Estimates, from a fitted model

# ML-estimated band gap [eV]; ML-estimated average volume per atom [Å³]; ML-estimated formation enthalpy [eV/atom]; ML-estimated static permittivity; ML-estimated bulk modulus [GPa]
Cs2RbBiCl6 3.34, 35.9, -1.79, 10, 15.4
TaFeNi2I4O16 2.41, 13.70, -1.10, 12, 64
PtSn2Na2Se6 1.52, 26.8, -0.66, 13, 23.6
ordered Sn0.1875Si0.8125 0.79, 22.3, 0.01, 13, 83
As0.56O0.44 2.75, 18.70, -0.91, 10, 16.8
ScAgGeSe4 1.32, 23.9, -0.84, 15, 42.7
Ag3Sb0.19As0.81S3 2.02, 21.3, -0.17, 22, 28.6
Ga2Ba3F12 8.40, 14.66, -3.67, 9, 50
PrZn0.92Cu0.08SbO 0.95, 20.7, -1.80, 24, 71
TbCsSe2 2.93, 32.3, -1.99, 11, 38.7
Ge0.2Te0.87Pb0.13Se0.8 0.85, 29.5, -0.14, 53, 27.8
AlCsSe2 3.70, 33.7, -1.40, 7.3, 15.8
YbCs3Se3O12 3.63, 19.52, -1.73, 7.0, 26.9
Si0.2Ge0.8C 2.70, 11.72, 0.08, 10, 194
Cs4ZnPd3S6 1.91, 28.8, -0.99, 9, 24.1
CrI0.06Br2.94 1.53, 26.3, -1.02, 6.1, 18.1
EuLiO2 3.52, 12.55, -2.95, 15, 106
Ba2C3 2.44, 23.8, -0.16, 12, 36.2
Na2Cr0.75In0.25CuSe3 1.25, 22.2, -0.85, 12, 35.8
Sn0.9Ca0.1S 1.21, 24.6, -0.65, 41, 35.8
MnSiSe2O7 4.49, 12.76, -1.73, 9, 62
Ge0.18Ba0.82Se 2.40, 33.1, -1.92, 14, 39.0
Sc0.4Ga0.6N 3.65, 12.02, -1.23, 16, 168
LiSn2P3 1.51, 23.8, -0.30, 12, 51
Na2CdGe1.9Sn0.1S6 2.73, 24.2, -0.81, 9, 26.6
YLiS2O6 5.95, 13.30, -2.27, 7.6, 49.4
SrTi0.4Si0.6P2O8 3.60, 12.80, -2.92, 8, 72
AlCsTe2 2.76, 40.1, -1.01, 7.6, 13.0
AuSe0.92S0.08Br 1.66, 27.4, -0.14, 10, 19.4
In2BP1.2As1.8O12 4.60, 12.62, -2.03, 7.1, 65
Pb0.05Ba0.95TiSi3O9 (space group P-6c2) 4.21, 13.21, -3.21, 10, 116
Al2CaGeS6 3.31, 21.8, -1.30, 11, 41.8